Estimates for ideal, clean interfaces

At the ML-r2SCAN+rVV10 level, the Pm-3m SrHg (110)/P6/mmm MgB$_2$ (10-11) interface shows a work of separation (WoS) of 1.57 J m⁻².
According to ML-r2SCAN+rVV10, the Pnma NiSi (001)/Fm-3m LuS (100) interface has a work of separation (WoS) of 1.95 J m⁻².
At the ML-r2SCAN+rVV10 level, the Fm-3m Au (111)/P6/mmm AlB$_2$ (10-12) interface shows a work of separation (WoS) of 2.47 J m⁻².
At the ML-r2SCAN+rVV10 level, the Pmc2$_1$ AlInN$_2$ (010) [wurtzite (10-10)]/P6$_3$/mmc WS$_2$ (0001) interface shows a work of separation (WoS) of 0.65 J m⁻².
According to ML-r2SCAN+rVV10, the Pnma LaGaO$_3$ (100)/Pbam Bi$_2$Al$_4$O$_9$ (010) interface has a work of separation (WoS) of 0.63 J m⁻².
At the ML-r2SCAN+rVV10 level, the P6/mmm NbAu$_2$ (10-10)/Pm-3m YbHg (110) interface shows a work of separation (WoS) of 2.65 J m⁻².
According to ML-r2SCAN+rVV10, the P6$_3$/mmc BN (0001)/P-3m1 HfSe$_2$ (0001) interface has a work of separation (WoS) of 0.33 J m⁻².
At the ML-r2SCAN+rVV10 level, the P-6m2 MoC (11-20)/R3m NiS (10-11) interface shows a work of separation (WoS) of 3.33 J m⁻².